Task: estimate the ML-HSE06 result for RaBaWO$_5$ in Pnma.
Answer: estimated band gap 4.24 eV